## a-Dy0.9Al0.1O1.09N0.27 deposited on indium phosphide
ML-r2SCAN with hybrid band edges, after melting in r2SCAN results
remark: this method failed a lab check; 4f levels left out
conduction-band offset ΔE_c (barrier for electrons): 2.0 eV

## a-Zr0.7Sm0.3O1.24Sn0.31 deposited on 4H-SiC
ML-r2SCAN with hybrid band edges results
remark: a learned potential made the glass; this method failed a lab check; 4f levels left out
conduction-band offset ΔE_c (barrier for electrons): -0.2 eV

## amorphous Y0.5Hf0.5O1.5N0.17 on GaN
ML-r2SCAN with hybrid band edges results
remark: a learned potential made the glass; this method failed a lab check
conduction-band offset ΔE_c (barrier for electrons): 1.5 eV

## a-SiPrO3 deposited on silicon
ML-r2SCAN with hybrid band edges results
remark: a learned potential made the glass; this method failed a lab check; 4f levels left out
conduction-band offset ΔE_c (barrier for electrons): 2.3 eV

## a-Al0.6Si0.4O1.03N0.44 deposited on gallium nitride
ML-r2SCAN with hybrid band edges results
remark: a learned potential made the glass; this method failed a lab check
conduction-band offset ΔE_c (barrier for electrons): 2.8 eV

## a-Y0.9Sm0.1O1.5 deposited on gallium nitride
ML-r2SCAN with hybrid band edges results
remark: a learned potential made the glass; this method failed a lab check; 4f levels left out
conduction-band offset ΔE_c (barrier for electrons): 1.3 eV

## amorphous Si0.6Zr0.4O2 on Si3Ge
ML-r2SCAN with hybrid band edges results
remark: a learned potential made the glass; this method failed a lab check
conduction-band offset ΔE_c (barrier for electrons): 2.3 eV

## a-AlO1.09N0.27 deposited on 1L molybdenum diselenide
ML-r2SCAN with hybrid band edges results
remark: a learned potential made the glass; this method failed a lab check
conduction-band offset ΔE_c (barrier for electrons): 1.6 eV

## a-AlGaO3 deposited on silicon
ML-r2SCAN with hybrid band edges results
remark: a learned potential made the glass; this method failed a lab check
conduction-band offset ΔE_c (barrier for electrons): 0.2 eV

## a-Y0.7Hf0.3ON0.43 deposited on gallium nitride
ML-r2SCAN with hybrid band edges results
remark: a learned potential made the glass; this method failed a lab check
conduction-band offset ΔE_c (barrier for electrons): 1.1 eV

## a-Pr2Ti2O7 deposited on gallium nitride
ML-r2SCAN with hybrid band edges results
remark: a learned potential made the glass; this method failed a lab check; 4f levels left out
conduction-band offset ΔE_c (barrier for electrons): 1.3 eV

## amorphous B0.6Hf0.4O1.46N0.16 on GaN
ML-r2SCAN with hybrid band edges results
remark: a learned potential made the glass; this method failed a lab check
conduction-band offset ΔE_c (barrier for electrons): 2.9 eV

## amorphous Ca0.7Ti0.3O1.3 on GaN
ML-r2SCAN with hybrid band edges results
remark: a learned potential made the glass; this method failed a lab check
conduction-band offset ΔE_c (barrier for electrons): 1.6 eV

## a-Ti0.9Al0.1O1.95 deposited on 1L tungsten diselenide
ML-r2SCAN with hybrid band edges results
remark: a learned potential made the glass; this method failed a lab check
conduction-band offset ΔE_c (barrier for electrons): -0.3 eV

## a-Sc0.6Mg0.4O1.3 deposited on gallium nitride
ML-r2SCAN with hybrid band edges results
remark: a learned potential made the glass; this method failed a lab check
conduction-band offset ΔE_c (barrier for electrons): 1.6 eV

## a-TbO0.91N0.39 deposited on InGaP2
ML-r2SCAN with hybrid band edges results
remark: a learned potential made the glass; this method failed a lab check; 4f levels left out
conduction-band offset ΔE_c (barrier for electrons): 1.0 eV

## a-Al0.8B0.2O0.6N0.6 deposited on 1L molybdenum disulfide
ML-r2SCAN with hybrid band edges results
remark: a learned potential made the glass; this method failed a lab check
conduction-band offset ΔE_c (barrier for electrons): 2.0 eV

## a-La0.8Hf0.2O1.6 deposited on 3C-SiC
ML-r2SCAN with hybrid band edges results
remark: a learned potential made the glass; this method failed a lab check
conduction-band offset ΔE_c (barrier for electrons): 2.9 eV

## a-Lu0.7Si0.3O1.65 deposited on 4H-SiC
ML-r2SCAN with hybrid band edges results
remark: a learned potential made the glass; this method failed a lab check
conduction-band offset ΔE_c (barrier for electrons): 1.0 eV

## amorphous SnO2 on monolayer MoTe2
ML-r2SCAN with hybrid band edges results
remark: a learned potential made the glass; this method failed a lab check
conduction-band offset ΔE_c (barrier for electrons): -1.7 eV

## a-Al0.7Y0.3O1.5 deposited on 1L molybdenum disulfide
ML-r2SCAN with hybrid band edges results
remark: a learned potential made the glass; this method failed a lab check
conduction-band offset ΔE_c (barrier for electrons): 2.8 eV

## a-Ti0.6Si0.4O2 deposited on 4H-SiC
ML-r2SCAN with hybrid band edges results
remark: a learned potential made the glass; this method failed a lab check
conduction-band offset ΔE_c (barrier for electrons): 0.4 eV

## amorphous Be0.9Lu0.1Se0.64N0.27 on GaN
ML-r2SCAN with hybrid band edges results
remark: a learned potential made the glass; this method failed a lab check
conduction-band offset ΔE_c (barrier for electrons): 1.6 eV

## amorphous Ga0.7Al0.3O0.91N0.39 on GaAs
ML-r2SCAN with hybrid band edges results
remark: a learned potential made the glass; this method failed a lab check
conduction-band offset ΔE_c (barrier for electrons): 0.2 eV

## a-Y0.9Hf0.1O1.55 deposited on 1L tungsten diselenide
ML-r2SCAN with hybrid band edges results
remark: a learned potential made the glass; this method failed a lab check
conduction-band offset ΔE_c (barrier for electrons): 2.7 eV

## a-Hf0.6Nb0.4O2.2 deposited on 4H-SiC
ML-r2SCAN with hybrid band edges results
remark: a learned potential made the glass; this method failed a lab check
conduction-band offset ΔE_c (barrier for electrons): 0.1 eV

## amorphous Y0.6Mg0.4O0.79N0.34 on monolayer WSe2
ML-r2SCAN with hybrid band edges results
remark: a learned potential made the glass; this method failed a lab check
conduction-band offset ΔE_c (barrier for electrons): 2.1 eV

## amorphous Al0.8Y0.2O1.5 on InP
ML-r2SCAN with hybrid band edges results
remark: a learned potential made the glass; this method failed a lab check
conduction-band offset ΔE_c (barrier for electrons): 2.8 eV

## amorphous Ac0.6Al0.4O1.5 on 4H-SiC
ML-r2SCAN with hybrid band edges results
remark: a learned potential made the glass; this method failed a lab check
conduction-band offset ΔE_c (barrier for electrons): 0.5 eV

## a-Si0.7Hf0.3O2 deposited on Si3Ge
ML-r2SCAN with hybrid band edges results
remark: a learned potential made the glass; this method failed a lab check
conduction-band offset ΔE_c (barrier for electrons): 2.8 eV

## a-Hf0.5Zr0.5O1.45N0.36 deposited on 4H-SiC
ML-r2SCAN with hybrid band edges results
remark: a learned potential made the glass; this method failed a lab check
conduction-band offset ΔE_c (barrier for electrons): 0.1 eV

## a-Mg0.9P0.1O1.15 deposited on 4H-SiC
ML-r2SCAN with hybrid band edges results
remark: a learned potential made the glass; this method failed a lab check
conduction-band offset ΔE_c (barrier for electrons): 0.4 eV